Machine-learning estimates, not calculations

Within ML-predicted hybrid DFT (HSE06), the La-Sc pair (La(Ga)–Sc(Ga)) in zinc-blende gallium(III) arsenide is found to have a complex binding energy ((La(Ga)–Sc(Ga))[0] formed from La(Ga)[0] + Sc(Ga)[0], > 0 is attractive) of 0.01 eV.